Estimated by a model fitted to DFT

GaP (F-43m), Se migration by the vacancy mechanism, zinc-blende, on P's site, paired with a vacancy of P, charge -2
functional: ML-DFT (r2SCAN)
migration barrier: 3.06 eV